These calculated values have been blurred a little, so none is exact.

Entry for La in hcp Co at 500 K: approximate r2SCAN free energy of segregation to grain boundaries = -1.14 eV.
The approximate r2SCAN result for the free energy of segregation to grain boundaries of Co dissolved in Al at 850 K is -0.83 eV.
If approximate r2SCAN is used for Br dissolved in Mo at 850 K, the resulting free energy of segregation to grain boundaries is -1.40 eV.
Here the free energy of segregation to grain boundaries for Ga dissolved in Pt at 800 K is given by approximate r2SCAN as 0.01 eV.
Q: What is the approximate r2SCAN free energy of segregation to grain boundaries for Mg dissolved in Ti at 900 K? A: about -0.2 eV.
For reference, the approximate r2SCAN free energy of segregation to grain boundaries for Pd in W at 400 K is -1.3 eV.
